Task: estimate the ML-r2SCAN result for a (110)-oriented surface of FeGa2LaRh4 (P4/mmm).
Answer: surface formation energy 1.47 J m⁻²

Task: estimate the ML-r2SCAN result for an isolated Ni solute atom in Si (Im-3m).
Answer: solution energy E_sol (elemental solute reference) -0.23 eV

Q: What does ML-r²SCAN, from the Fermi surface give for Ca6Sc3TiSn2 (Amm2)?
A: The mean free-carrier plasma frequency ωpl is 1.33 eV.

Task: estimate the ML-r²SCAN+rVV10 result for the (001) surface of AuAsTe4 (C2/m).
Answer: surface formation energy 0.34 J m⁻²

Q: What does ML-r²SCAN+rVV10 give for amorphous In78Al11Hf11 oxide (remark: a learned potential made the glass)?
A: The Young's modulus (Y) is 114 GPa.

Task: estimate the ML-r2SCAN result for GeMgNi (Pnma) (remark: without LO-TO splitting).
Answer: highest phonon wavenumber at q = 0 (without LO–TO splitting) 288 1/cm

Task: estimate the ML-r²SCAN+rVV10 with HSE06 band edges result for Ni_Mg in MgSe2Zn (P-4m2) (remark: further charges may be stable).
Answer: acceptor level (0/-) above Ev 2.31 eV

Q: What does ML-r2SCAN give for Dy2F2KNaO8P2 (I4mm)?
A: The shear modulus G is 48.6 GPa.

Q: What does ML-r2SCAN give for ThRuScH2 (P-3m1)?
A: The bulk modulus B is 105 GPa.

Q: What does ML-r2SCAN give for GePt5Y (P4/mmm)?
A: The heat of formation is -0.82 eV/atom.

Task: estimate the ML-r2SCAN result for a (11-20)-oriented surface of Ba4O6Si (R-3c).
Answer: ionization energy 2.99 eV

Q: What does ML-r2SCAN give for a (111)-oriented surface of CaRu (Pm-3m)?
A: The surface formation energy is 0.66 J m⁻².

Task: estimate the ML-r2SCAN result for Y12Ru3In2 (I4/mmm).
Answer: heat of formation -0.35 eV/atom

Q: What does ML-r²SCAN+rVV10 give for the LaSeF(0001) (P63/mmc)/LuNiSb(110) (F-43m) interface (remark: this method failed a lab check)?
A: The work of separation W_sep is 1.20 J m⁻².

Q: What does ML-r2SCAN give for crystalline TiAlN2 on amorphous Al2O3 with 4.5 O/nm² between them (remark: a learned potential made the glass)?
A: The unrelaxed work of separation is 4.66 J m⁻².

Task: estimate the ML model of a dielectric-dependent hybrid + SOC result for the PbHfxSn1−xO3 (x = 0.25)/BaSnxGe1−xO3 (x = 0.5) heterojunction, strained to LaScO3 (001) (remark: this method failed a lab check).
Answer: conduction band step from PbHf0.25Sn0.75O3 to BaSn0.5Ge0.5O3 -2.30 eV

Task: estimate the ML-HSE06 result for Ni3Mn2NbO8 (C2/m).
Answer: estimated electronic band gap 1.47 eV

Task: estimate the ML-r²SCAN with HSE06 band edges result for Ca_Er in xenotime ErO4P (in the growth limit that most favours this defect) (remark: further charges may be stable).
Answer: defect formation enthalpy with the Fermi energy at midgap -1.20 eV

Q: What does ML-r2SCAN give for the interface between V2AlC and Ge(110)?
A: The interface energy is 0.66 J m⁻².

Q: What does ML-HSE06 give for Ca_Li in AlCdLiP2 (I212121) (remark: further charges may be stable)?
A: The acceptor level (0/-) above Ev is 2.16 eV.

Task: estimate the ML-r2SCAN result for Al4CdS4SeSn (Fmm2).
Answer: low-frequency dielectric constant 9.4

Task: estimate the ML-r²SCAN+rVV10 result for PdSe2 monolayer in contact with graphite.
Answer: unrelaxed work of separation W_sep 0.33 J m⁻²

Q: What does ML-r²SCAN+U give for neutral V_S in GePbS4Zn (Pbcn) (S-rich conditions)?
A: The defect formation enthalpy ΔHf is 1.71 eV.

Task: estimate the ML-RPBE result for a (121)-oriented surface of Au5Mg2Sn (Pbam).
Answer: energy of nitrogen adsorption with the revised Perdew–Burke–Ernzerhof (RPBE) functional 1.52 eV

Task: estimate the ML-r2SCAN result for Ca3V on amorphous ZrO2 (remark: a learned potential made the glass; this method failed a lab check).
Answer: effective metal work function 3.55 eV

Q: What does ML-r2SCAN give for AgAu4Pd7 (P-1)?
A: The shear modulus G is 41.8 GPa.

Q: What does ML-r²SCAN+rVV10 give for P-1 Mg2V2O7(010) on F-43m BN(100) (remark: this method failed a lab check)?
A: The work of separation W_sep is 2.25 J m⁻².

Q: What does an ML model of a dielectric-dependent hybrid + SOC give for the CaSnO3/SrSnO3 heterojunction, strained to KTa0.75Nb0.25O3 (001) (remark: this method failed a lab check)?
A: The conduction band step from CaSnO3 to SrSnO3 is -0.26 eV.

Q: What does ML-HSE06 give for C12H14Cl2N2 (Pnnm)?
A: The estimated electronic band gap is 3.95 eV.

Task: estimate the ML-HSE06 + SOC result for the InxAl1−xP (x = 0.0625)/GaAs1−xPx (x = 0.625) heterojunction, strained to Al0.0625Ga0.9375As (110) (remark: this method failed a lab check).
Answer: conduction band step from In0.0625Al0.9375P to GaAs0.375P0.625 0.30 eV

Q: What does ML-r²SCAN+rVV10 give for BiCo3InNi (Pnma)?
A: The heat of formation is 0.13 eV/atom.

Task: estimate the ML-r²SCAN+U result for Ba3Mn2WO9 (P-3m1).
Answer: plasma frequency 0.80 eV